These calculated values have been blurred a little, so none is exact

approximate HSE06 gives a complex of a La_Sr substitution and a vacancy on the O site in tetragonal SrTiO3 (remark: sensitive to the host's soft mode; the perfect host can distort, which the reference lacks) a complex binding energy, La_Sr(+1) + v_O(+2) → La_Sr–v_O(+3) of 0.15 eV.
approximate HSE06 predicts that a complex of Ti substituting for Zr and a vacant O site at nearest-neighbour separation in monoclinic ZrO2 has an association energy for Ti_Zr(0) + v_O(+2) → Ti_Zr–v_O(+2) of 0.56 eV.
approximate HSE06 predicts that a vacancy of Si next to interstitial H in beta-Si3N4 (remark: the host may rearrange around v_Si–H_i(-1); v_Si can rearrange into a lower defect) has a pair binding energy (v_Si(-2) + H_i(+1) → v_Si–H_i(-1)) of 2.98 eV.
approximate HSE06 predicts that the 1NN complex of the V_O defect with one F atom in place of a host O atom in α-Al2O3 has an energy released by the reaction F_O(+1) + v_O(+1) → F_O–v_O(+2) of -0.47 eV.
approximate HSE06 gives the C_Si-N_C complex in 4H-SiC a charge-neutral pair binding energy of 1.32 eV.
approximate HSE06 predicts that a complex of Mg at a C site and Sn at a C site in diamond (C) has a defect-pair binding energy for Mg_C(+1) + Sn_C(0) + h⁺ → Mg_C–Sn_C(+2) of 4.83 eV.
approximate HSE06 gives the nearest-neighbour configuration of substitutional Sn on the Ga site and B occupying one Ga site in zinc-blende GaAs a binding energy (positive if they attract) (between neutral defects) of 0.69 eV.
approximate HSE06 gives the Cu_i defect adjacent to Zr substituting for Si in low quartz (SiO2) (remark: the host may rearrange around Zr_Si–Cu_i(-1); the host may rearrange around Cu_i(-1)) a binding energy (positive if they attract) (Zr_Si(0) + Cu_i(-1) → Zr_Si–Cu_i(-1)) of 0.63 eV.
approximate HSE06 predicts that Si substituting for La as a nearest neighbour of N on the O sublattice in hexagonal La2O3 (remark: the host may rearrange around N_O(+1)) has a binding energy (attraction positive) for N_O(+1) + Si_La(+1) → N_O–Si_La(+2) of 0.44 eV.
approximate HSE06 gives Zn at a site normally held by Ga next to an empty Ga lattice site in InGaZnO4 (P2/m) (an ordered alloy) (remark: the host may rearrange around Zn_Ga–v_Ga(0); the host may rearrange around v_Ga(0); v_Ga can rearrange into a lower defect) a neutral complex dissociation energy of 1.68 eV.
approximate HSE06 gives the F_S-P_S pair in molybdenite (MoS2) (P63/mmc) a binding energy (positive if they attract) (F_S(+1) + P_S(-1) → F_S–P_S(0)) of 0.19 eV.
approximate HSE06 predicts that a Sb_Si substitution paired with substitutional selenium on the silicon sublattice in diamond cubic Si (Fd-3m) has a binding energy associated with Sb_Si(+1) + Se_Si(0) + e⁻ → Sb_Si–Se_Si(0) of 0.42 eV.
approximate HSE06 gives a complex of a N_O substitution and substitutional nitrogen on the oxygen sublattice in sinoite (Si2N2O) a binding energy, neutral complex from neutral partners of 0.38 eV.
approximate HSE06 gives one Si atom in place of a host Y atom immediately neighbouring O at an interstitial site in cubic Y2O3 a pair binding energy (Si_Y(-1) + O_i(-2) → Si_Y–O_i(-3)) of -0.08 eV.
approximate HSE06 gives the Nb-on-Hf substitution directly beside the Si_Hf substitutional defect in monoclinic HfO2 a binding energy (positive if they attract) (Fermi level at mid-gap) of 0.53 eV.
approximate HSE06 predicts that C in place of one Ga atom paired with interstitial H in wurtzite GaN (P63mc) has a binding energy evaluated at the conduction band's bottom of 2.95 eV.
approximate HSE06 gives the Ga_Zn-V_Zn pair in wurtzite ZnO a complex binding energy for total charge +1 of 0.52 eV.
approximate HSE06 gives the N_O substitutional defect as a nearest neighbour of H at an interstitial site in MgO (Fm-3m) (remark: N_O–H_i(+4) may not be converged) a charge-conserving binding energy for N_O(+3) + H_i(+1) → N_O–H_i(+4) of -1.1 eV.
approximate HSE06 predicts that N on O's site next to Sr on Hf's site in HfZrO4 (Pc) (an ordered alloy) (remark: the host may rearrange around N_O–Sr_Hf(+6); N_O–Sr_Hf(+6) may not be converged; the host may rearrange around N_O(+5); N_O(+5) may not be converged; the host may rearrange around Sr_Hf(+1)) has an energy released by the reaction N_O(+5) + Sr_Hf(+1) → N_O–Sr_Hf(+6) of 1.06 eV.
approximate HSE06 gives H at an interstitial site next to one Mg atom in place of a host Ga atom in beta-Ga2O3 (C2/m) a binding energy at E_F = mid-gap of 0.34 eV.
approximate HSE06 gives the 1NN complex of a single F interstitial with the H_i defect in c-In2O3 (remark: F_i(+1) can rearrange into a lower defect; F_i can rearrange into a lower defect) an equilibrium binding energy at the host's own trapped hole's level of 0.64 eV.
approximate HSE06 gives an interstitial H atom paired with one Nb atom in place of a host Ti atom at nearest-neighbour distance in rutile TiO2 (remark: sensitive to the host's soft mode) a complex binding energy with E_F at the host's own trapped electron's level of -0.37 eV.
approximate HSE06 predicts that the O monovacancy as a nearest neighbour of a single Al atom replacing Ge in α-quartz GeO2 (P3121) (remark: a lower state of Al_Ge–v_O(+2) may be missing) has a binding energy of the complex formed via Al_Ge(0) + v_O(+2) → Al_Ge–v_O(+2) of 1 eV.
approximate HSE06 gives H at an interstitial site as a nearest neighbour of substitutional Zn on the Cu site in cuprite (Cu2O) an association energy for Zn_Cu(+1) + H_i(0) → Zn_Cu–H_i(+1) of 0.2 eV.